Estimates, from a fitted model

Columns: ML-estimated enthalpy of formation [eV/atom]; ML-estimated melting temperature [K]; ML-estimated Debye temperature [K]
SnH2: 0.20, 299, 190
Sb2Ga4O9: -1.94, 1330, 390
V8As: -0.26, 1934, 470
P3Al2: -0.58, 1513, 520
VAg3Se4: -0.34, 943, 150
Fe9H8Br2N8: -0.31, 1090, 370
CrXe3F9: -1.30, 351, 160
Cu3P4 (space group Ia-3d): -0.15, 985, 370